Please note that all values here are machine-learned estimates of the indicated method's results, not actual calculations or measurements. Some random noise has been added.

Here the interstitial-to-cluster binding energy for the Al_i defect attached to a monovacancy with two In substituted in its first shell in Si (silicon) (remark: all defects neutral) is given by ML-predicted hybrid DFT (HSE06) as 3.2 eV.
Note on W(110) on N-terminated TaN(11-21) (ε-TaN structure) with C impurities at 1.1e15 cm⁻² between them (remark: not checked against measurements): relaxed adhesion energy (work per area to split the interface, minimized over which surface keeps the impurity) with ML-predicted DFT (r2SCAN) is 2.3 J/m^2.
According to ML-predicted hybrid DFT (HSE06), the binding energy of the complex (neutral defects, isolated defects minus complex) for interstitial Pt next to interstitial Zr in 4H-SiC (P63mc) equals about 3.3 eV.
In the ML-predicted DFT (r2SCAN) description of Ta(110) in contact with BaO-terminated BaTiO3(001) (cubic perovskite type) across an interface containing Cl at 2/3 monolayer coverage (remark: not checked against measurements), the relaxed work of adhesion is about 0.21 J/m^2.
ML-predicted hybrid DFT (HSE06) predicts the E_bind (positive = bound) for neutral defects for La on Ge's site next to Ru on Ge's site in zinc-blende SiGe (F-43m, an ordered alloy) to be 1.1 eV.
The predicted attachment energy (one extra neutral interstitial joining a neutral cluster, positive if bound) for a vacant site bordered by two N in substitutional positions in silicon (Si) with Na at an interstitial site attached, using ML-predicted hybrid DFT (HSE06), is 3.37 eV.
Our ML-predicted r2SCAN+rVV10 estimate of the relaxed work of separation (cost per unit area of detaching the film, with the impurity on the more favourable face) for MgO(001) (rock salt type) coated with Ru(0001), with an amount of S equivalent to 1/2 ML at the boundary (remark: this method failed a lab check: a work of adhesion's change between two substrates) is about 0.72 J/m^2.
Applied to the Co_i defect at an interface site in the Nb (bcc)/Si(110) stack (remark: an idealized interface), ML-predicted DFT (r2SCAN) gives the best-site segregation energy (interface minus semiconductor interior) as -2.98 eV.
The ML-predicted DFT (r2SCAN) functional places the segregation energy (energy change on moving the dopant from inside the semiconductor to its most stable interface site) for a single Mg atom replacing Si at the interface of Si(111) with an overlayer of NbCr2 (remark: an idealized interface) at -2.9 eV.
The ML-predicted DFT (r2SCAN) bulk-to-interface transfer energy (dopant energy at the best interface site minus that in the semiconductor) for an extra Nb atom between lattice sites at the boundary between Si(001) and a film of Al (remark: an idealized interface) is -1.9 eV.
This section concerns Os(0001) deposited over 6.0 B atoms per square nanometre on RuSi(110) (caesium chloride type) (remark: this method has passed no lab check, and failed one on pairs that react), whose interfacial work of separation in ML-predicted r2SCAN+rVV10 is about 4.27 J/m^2.
Method: ML-predicted hybrid DFT (HSE06); property: stepwise interstitial binding energy; structure: the dopant-decorated vacancy Sb2V in diamond cubic Si (Fd-3m) with the B interstitial attached (remark: all defects neutral); value: 6.0 eV.
The ML-predicted DFT (r2SCAN) functional places the dopant segregation energy (positive if the dopant prefers the semiconductor interior to every interface site) for the S interstitial at the boundary between Si(001) and a film of LaGe (remark: an idealized interface) at about -4.1 eV.
The predicted segregation energy (dopant energy at the best interface site minus that inside the semiconductor) for In at a site normally held by Si at the interface between NiGe and Si(111) (remark: an idealized interface), using ML-predicted DFT (r2SCAN), is about -1.4 eV.
We report the ML-predicted DFT (r2SCAN) interfacial work of separation for Ni2Si(210) (Co2Si type) coated with Cu(111), with O at 9.7 atoms per nm² at the boundary (remark: not checked against measurements) as 0.55 J/m^2.
Entry for Ca on the Mo site paired with Te on the S site (CaMo–TeS) in 2H-MoS₂ (P6₃/mmc): ML-predicted hybrid DFT (HSE06) binding energy (neutral defects, positive = bound) = 0.1 eV.
The table lists the ML-predicted DFT (r2SCAN) interface segregation energy (referenced to the dopant inside the semiconductor, negative if the best interface site attracts it) for a single Ti interstitial at the Si(001) face beneath a layer of ScNiSi (relaxed from COD 1523283) (remark: an idealized interface) as -1.32 eV.
Using ML-predicted r2SCAN+rVV10, we find that the relaxed separation energy per unit area for Mo(110) on SrO-terminated SrTiO3(001) (cubic perovskite type) with an amount of Mg equivalent to 0.89 ML where the two meet (remark: this method failed a lab check: a work of adhesion's change between two substrates) is about 1.18 J/m^2.
